Machine-learning estimates, not calculations

CdTe (F-43m), Sb migration by the interstitial mechanism, zinc-blende, charge +2 | ML-estimated r²SCAN | migration barrier 0.71 eV
4H-silicon carbide, silicon-vacancy-assisted migration of silicon-site hafnium, -2 charge state | ML-predicted r²SCAN | migration barrier 3.57 eV
tetragonal strontium titanate, nickel interstitial migration, +4 charge state | surrogate HSE | migration barrier 2.37 eV
ordered ferroelectric HZO, calcium interstitial migration, +2 charge state | ML-predicted HSE | migration barrier 2.1 eV
zinc-blende gallium phosphide, antimony interstitial migration, neutral | ML-estimated HSE | migration barrier 0.79 eV
Al2O3 (R-3c), Ag migration by the interstitial mechanism, corundum, charge 0 | ML-r²SCAN | migration barrier 1.36 eV
rhombohedral yttrium oxyfluoride, gold interstitial migration, +1 charge state | estimated r²SCAN | migration barrier 1.2 eV
MgO (Fm-3m), Lu migration by the vacancy mechanism, rock-salt, on Mg's site, paired with a vacancy of Mg, charge -1 | ML-r²SCAN | migration barrier 2.93 eV
Si (Fd-3m), W migration by the interstitial mechanism, diamond-cubic, charge +2 | ML-predicted r²SCAN | migration barrier 1.74 eV
tetragonal zirconia, cobalt interstitial migration, +3 charge state | ML-HSE | migration barrier 2.45 eV
ZnTe (F-43m), C migration by the vacancy mechanism, zinc-blende, on Te's site, paired with a vacancy of Te, charge -2 | surrogate r²SCAN | migration barrier 2.12 eV
diamond-cubic carbon, carbon-vacancy-assisted migration of carbon-site oxygen, -1 charge state | ML-estimated r²SCAN | migration barrier 5.73 eV
rutile tin dioxide, germanium interstitial migration, +2 charge state | estimated HSE | migration barrier 0.82 eV
zinc-blende indium phosphide, barium interstitial migration, +2 charge state | ML-r²SCAN | migration barrier 1.26 eV
BeO (P63mc), Br migration by the interstitial mechanism, wurtzite, charge +3 | ML-predicted r²SCAN | migration barrier 2.3 eV
zircon-type hafnium silicate, selenium interstitial migration, -2 charge state | ML-predicted r²SCAN | migration barrier 0.54 eV
zinc-blende gallium antimonide, sulfur interstitial migration, -2 charge state | ML-estimated r²SCAN | migration barrier 1.21 eV
In2O3 (Ia-3), Br migration by the interstitial mechanism, bixbyite, charge +3 | estimated r²SCAN | migration barrier 1.48 eV
garnet YAG, palladium interstitial migration, +2 charge state | surrogate r²SCAN | migration barrier 0.99 eV
diamond-cubic germanium, rhenium interstitial migration, -1 charge state | estimated r²SCAN | migration barrier 1.02 eV
C54 titanium disilicide, titanium-vacancy-assisted migration of titanium-site sulfur | ML-estimated r²SCAN | migration barrier 3.82 eV
β-silicon nitride, nitrogen-vacancy-assisted migration of nitrogen-site iodine, +3 charge state | ML-predicted HSE | migration barrier 4.94 eV
HfO2 (Pca21), Cu migration by the interstitial mechanism, polar orthorhombic, charge 0 | ML-predicted HSE | migration barrier 1.2 eV
rutile titanium dioxide, aluminum interstitial migration, +1 charge state | surrogate r²SCAN | migration barrier 1.26 eV